Calculated results with some random noise added

approximate HSE06 predicts that the nearest-neighbour configuration of a vacancy left by a missing O atom and the Mg_Ti substitutional defect in rutile TiO2 (P42/mnm) (remark: sensitive to the host's soft mode) has a reaction energy gain for Mg_Ti(-2) + v_O(+2) → Mg_Ti–v_O(0) of 0.64 eV.
approximate HSE06 gives the Si-on-Al substitution directly beside the H_i defect in rhombohedral LaAlO3 (remark: Si_Al–H_i(+2) is lower with its parts further apart) a complex binding energy with E_F at the valence band's top of -0.58 eV.
approximate HSE06 predicts that a complex of Y on the Ge site and interstitial H in alpha-quartz GeO2 (P3121) (remark: Y_Ge can rearrange into a lower defect) has a neutral binding energy of 4.79 eV.
approximate HSE06 predicts that the Ga vacancy in zinc-blende GaP (F-43m) (remark: v_Ga can rearrange into a lower defect) has an energy of the -1/-2 transition above the valence band top of 0.68 eV.
approximate HSE06 predicts that one F atom in place of a host O atom as a nearest neighbour of a vacancy on the Ga sublattice in β-Ga2O3 (remark: v_Ga can rearrange into a lower defect) has a fixed-charge binding energy (q = -2) of 2.68 eV.
approximate HSE06 predicts that the 1NN complex of Al substituting for Sc with a vacancy left by a missing O atom in bixbyite Sc2O3 has a +1/0 thermodynamic level below the CBM of 1.93 eV.
approximate r2SCAN gives interstitial F in charge state -1 in SiC (4H) a hopping barrier for long-range diffusion (within the (0 0 1) plane) of 2.56 eV.
approximate HSE06 predicts that one H atom in an interstitial position paired with one Cd atom in place of a host In atom at nearest-neighbour distance in zinc-blende InP has a binding energy when E_F lies at the valence band's top of 0.5 eV.
approximate r2SCAN predicts that the Au interstitial carrying total charge +1 in ZnSe (F-43m) (zinc-blende) has a migration barrier (in all three dimensions) of 0.15 eV.
approximate HSE06 gives the O_i-O_i pair in Hf0.5Zr0.5O2 in hafnia's polar orthorhombic form, with Hf and Zr in alternate (001) planes (remark: O_i–O_i(-4) may not be converged) a fixed-charge binding energy (q = -4) of 0.62 eV.
approximate HSE06 gives the first-neighbour pair formed by one Te atom in place of a host As atom and an empty Al lattice site in zinc-blende AlAs (F-43m) (remark: v_Al can rearrange into a lower defect) a binding energy evaluated at the conduction band's bottom of 1.83 eV.
approximate HSE06 predicts that the 1NN complex of Sr occupying one Hf site with an interstitial H atom in o-HfO2 (Pca21) has a ε(-1/-3) measured down from the conduction band edge of 2.32 eV.